Compound & Symmetry & Theory & Cohesive energy (E_coh) [eV/atom] \\
\hline
Li2BaTiSe4 (lithium barium titanium selenide) & I-42m & ML-r2SCAN & 4.1 \\
intermetallic CuIn3Sn & C2/m & ML-r2SCAN & 2.8 \\
TiMo7Si8O32 & P4/mmm & ML-r2SCAN & 6.2 \\
Rb2Cu2GdS4 & P42/mcm & ML-r2SCAN & 4.1 \\
C2A (Ca2Al2O5) & Immm & ML-r2SCAN & 6.1 \\
intermetallic Sc8Ni4IrPt & R-3m & ML-r2SCAN & 5.2 \\
MgSi3HgS8 & C2/m & ML-r2SCAN & 3.8 \\
RbNbH2Cl8 & P-1 & ML-r2SCAN+rVV10 & 3.3 \\
CaTi2Zn2FeRh6 & R-3m & ML-r2SCAN & 4.9 \\
SrBe2As2 (strontium beryllium arsenide) & I4/mmm & ML-r2SCAN+rVV10 & 3.9 \\
Cs2As2OF10 & P21/m & ML-r2SCAN & 3.8 \\
intermetallic NbWMg2 & P4/m & ML-r2SCAN & 4.4 \\
Rh2ZrIn & Fm-3m & ML-r2SCAN & 5.6 \\
C16H13BrO2S & P-1 & ML-r2SCAN+rVV10 & 5.1 \\
Sn2TeO4 & P21/c & ML-r2SCAN+rVV10 & 4.4 \\
Be5NbN6 (beryllium niobium nitride) & C2/m & ML-r2SCAN & 5.4 \\
PtCl3Br & Cc & ML-r2SCAN+rVV10 & 2.8 \\
Cs5TlTa5VF36 & P-1 & ML-r2SCAN & 5.1 \\
intermetallic CaNbRh & P4/nmm & ML-r2SCAN+rVV10 & 5.2 \\
intermetallic Ca3Mn3Ag4Sn5 & C2/m & ML-r2SCAN & 3.2 \\
BeGe2O5 & Ccc2 & ML-r2SCAN & 5.2 \\
Ca4SrSe5 & I4/mmm & ML-r2SCAN+rVV10 & 4.7 \\
Ti5GeSb2 & I4/mcm & ML-r2SCAN & 4.7 \\
Ga3RhO6 & R3 & ML-r2SCAN & 4.9 \\